Estimated by a model fitted to DFT

Cu2O (space group Pn-3m, cubic), substitutional gallium impurity at the oxygen site neighboring a substitutional arsenic impurity at the copper site by estimated HSE06 (remark: shallow levels aren't counted) -> (+1/0) defect level above the top of the valence band 1.28 eV
α-quartz SiO2 (space group P3221), Zn on Si's site next to Zn on Si's site by ML-estimated HSE06 (remark: shallow levels aren't counted) -> (-1/-2) defect level above the top of the valence band 3.03 eV
zinc-blende GaP (space group F-43m), Ge on Ga's site next to K on Ga's site by estimated HSE06 (remark: shallow levels aren't counted) -> (0/-1) defect level above the top of the valence band 0.59 eV
monoclinic HfO2, substitutional strontium impurity at the hafnium site neighboring a substitutional molybdenum impurity at the hafnium site by surrogate HSE06 (remark: shallow levels aren't counted) -> (-2/-3) defect level above the top of the valence band 5.08 eV
θ-Al2O3 (space group C2/m, monoclinic), cobalt in an interstitial position neighboring an oxygen vacancy by surrogate HSE06 (remark: shallow levels aren't counted) -> (0/-1) defect level above the top of the valence band 5.98 eV
rutile GeO2 (space group P4_2/mnm, tetragonal), substitutional potassium impurity at the germanium site neighboring a substitutional chlorine impurity at the oxygen site by ML-HSE06 (remark: shallow levels aren't counted) -> (-1/-2) defect level above the top of the valence band 1.61 eV
zinc-blende GaAs (space group F-43m), Mo on Ga's site next to P on As's site by ML-HSE06 (remark: shallow levels aren't counted) -> (+2/+1) defect level above the top of the valence band 0.1 eV
HfZrO4 (space group Pc, monoclinic), substitutional tantalum impurity at the hafnium site neighboring a substitutional lithium impurity at the hafnium site, ordered alloy by estimated HSE06 (remark: shallow levels aren't counted) -> (+2/+1) defect level above the top of the valence band 0.49 eV
hexagonal BN, substitutional tungsten impurity at the boron site neighboring a substitutional beryllium impurity at the boron site by ML-HSE06 (remark: shallow levels aren't counted) -> (0/-1) defect level above the top of the valence band 4.58 eV
GaN, vanadium in an interstitial position neighboring a substitutional fluorine impurity at the nitrogen site by ML-predicted HSE06 (remark: shallow levels aren't counted) -> (+1/0) defect level above the top of the valence band 2.9 eV
zircon (ZrSiO4), potassium in an interstitial position neighboring a substitutional iodine impurity at the oxygen site by ML-predicted HSE06 (remark: shallow levels aren't counted) -> (+4/+3) defect level above the top of the valence band 0.04 eV
bixbyite In2O3 (space group Ia-3, cubic), sodium in an interstitial position neighboring a substitutional tungsten impurity at the indium site by ML-HSE06 (remark: shallow levels aren't counted) -> (+3/+2) defect level above the top of the valence band 2.56 eV
sinoite (Si2N2O), substitutional phosphorus impurity at the nitrogen site neighboring a substitutional calcium impurity at the silicon site by ML-HSE06 (remark: shallow levels aren't counted) -> (+3/+2) defect level above the top of the valence band 0.83 eV
AlN, chromium in an interstitial position neighboring chromium in an interstitial position by ML-estimated HSE06 (remark: shallow levels aren't counted) -> (+2/+1) defect level above the top of the valence band 3.02 eV
3C-SiC (space group F-43m), B on Si's site next to F on Si's site by ML-HSE06 (remark: shallow levels aren't counted) -> (0/-1) defect level above the top of the valence band 2.18 eV
2H-MoS2 (space group P6_3/mmc, hexagonal), chlorine in an interstitial position neighboring a sulfur-on-molybdenum antisite by surrogate HSE06 (remark: shallow levels aren't counted) -> (0/-1) defect level above the top of the valence band 0.7 eV
zinc-blende ZnS (space group F-43m), Sn on Zn's site next to interstitial Na by ML-estimated HSE06 (remark: shallow levels aren't counted) -> (+1/-1) defect level above the top of the valence band 2.83 eV
2H-WS2, tungsten vacancy neighboring a substitutional phosphorus impurity at the sulfur site by ML-estimated HSE06 (remark: shallow levels aren't counted) -> (-1/-2) defect level above the top of the valence band 0.91 eV
ZnSe, chlorine in an interstitial position neighboring a substitutional lanthanum impurity at the zinc site by estimated HSE06 (remark: shallow levels aren't counted) -> (+1/0) defect level above the top of the valence band 0.4 eV
antiferrodistortive SrTiO3, lithium in an interstitial position neighboring copper in an interstitial position by ML-predicted HSE06 (remark: shallow levels aren't counted) -> (+3/+2) defect level above the top of the valence band 1.54 eV
ZnO, fluorine in an interstitial position neighboring a substitutional indium impurity at the zinc site by ML-predicted HSE06 (remark: shallow levels aren't counted) -> (+1/0) defect level above the top of the valence band 0.02 eV
cubic diamond (C), beryllium in an interstitial position neighboring silicon on a lattice site by estimated HSE06 (remark: shallow levels aren't counted) -> (+1/0) defect level above the top of the valence band 3.26 eV
rutile SnO2, copper in an interstitial position neighboring a substitutional barium impurity at the tin site by ML-HSE06 (remark: shallow levels aren't counted) -> (+1/0) defect level above the top of the valence band 1.07 eV
hafnon (HfSiO4), substitutional titanium impurity at the hafnium site neighboring a substitutional copper impurity at the hafnium site by estimated HSE06 (remark: shallow levels aren't counted) -> (+1/0) defect level above the top of the valence band 0.39 eV